rhombohedral Bi2 O1 S2 in No. 160
functional: ML-r2SCAN+rVV10
static relative permittivity: 74

Al0.4375Ga0.5625As/Cd0.75Mg0.25S on InP(001)
functional: ML-HSE06 + spin-orbit coupling
remark: this method failed a lab check
conduction band step from Al0.4375Ga0.5625As to Cd0.75Mg0.25S: -0.46 eV

Lu0.7Ta0.2Pb0.1O1.65 glass
functional: ML-r2SCAN+rVV10
remark: a learned potential made the glass
mass density: 9.07 g/cm^3

orthorhombic As1 Hf1 K1 O5 in No. 33, (011) facet
functional: ML-r2SCAN
E_surf: 0.92 J m⁻²

monoclinic Cs1 In5 Mg5 Te14 Zn1 in No. 14
functional: ML-r2SCAN
shear modulus G: 10.4 GPa

orthorhombic Dy2 S1 Se2 in No. 71
functional: ML-HSE06
high-frequency relative permittivity: 6.10

hexagonal Lu1 O3 Sc1 in No. 194
functional: ML-r2SCAN, quasi-harmonic to first order
average linear CTE at 300 K (r2SCAN): 6.8 ppm/°C

Al0.66Ta0.34O1.84 glass
functional: ML-HSE06
remark: a learned potential made the glass
estimated band gap E_g including band-tail states: 5.00 eV

Sc5Sn3/AlGaN2(10-10)
functional: ML-r2SCAN with HSE06 band edges
remark: this method failed a lab check
n-type SBH: 1.57 eV

CuSe2 on 6H-SiC(000-1)
functional: ML-r2SCAN with HSE06 band edges
remark: this method failed a lab check
n-type SBH: 1.66 eV

tetragonal Ta1 V1 W1 in No. 107, (105) facet
functional: ML-r2SCAN
E_surf: 2.94 J m⁻²

Os(0001) on Mo-ended Mo3Si(001) (A15 structure)
functional: ML-r2SCAN+rVV10
remark: this method failed a lab check
work of separation (WoS): 4.64 J m⁻²

triclinic Ga2 Se25 Sn9 Zn4 in No. 1
functional: ML-r2SCAN+rVV10
E_form: -0.51 eV per atom

monoclinic Ge1 La4 Sb2 Te1 in No. 10
functional: ML-HSE06
estimated band gap: 0.00 eV

orthorhombic Au2 Co1 Ga2 in No. 71
functional: ML-r2SCAN
Drude plasma frequency: 4.72 eV

monoclinic Ni2 O6 Pd1 Sn1 in No. 14
functional: ML-r2SCAN
effective mass of holes: 3.5 mₑ

orthorhombic Lu1 O4 V1 in No. 63, La replacing vanadium, optimal growth conditions for forming the defect
functional: ML-r2SCAN with HSE06 band edges
remark: further charges may be stable
defect formation enthalpy with the Fermi energy at midgap: 4.15 eV

tetragonal Si1 Sr1 Zr1 in No. 129, (001) facet
functional: ML-r2SCAN
work function: 2.33 eV

Hf2Si on GaN(0001)
functional: ML-r2SCAN with HSE06 band edges
remark: this method failed a lab check
n-type SBH: 0.49 eV

amorphous Al44As33La23 oxide
functional: ML-r2SCAN
remark: a learned potential made the glass
energy of formation per atom: -2.90 eV per atom

tetragonal Ga2 Mg6 N1 in No. 123
functional: ML-PBEsol
shear modulus G: 38.6 GPa

amorphous Si0.5Sm0.5O1.27P0.32 on Ge
functional: ML-r2SCAN with hybrid band edges
remark: a learned potential made the glass; this method failed a lab check; 4f levels left out
conduction band step from Ge to Si0.5Sm0.5O1.27P0.32: 2.84 eV

HfNi2Si2/InAlP2(110)
functional: ML-r2SCAN
specific interface energy γ_i: 1.03 J m⁻²

monoclinic As1 Cd1 Fe1 Ga2 In2 O7 in No. 8
functional: ML-r2SCAN+U
bulk modulus K: 135 GPa